Estimates, from a fitted model

# ML-estimated elastic constant c12 [gigapascals]; ML-estimated coefficient of thermal conductivity [W/(m K)]
LiMg4P3O12, 58 2.92
CsRbCl2 [Fm-3m], 7.1 1.08
AgTi2, 59 28.5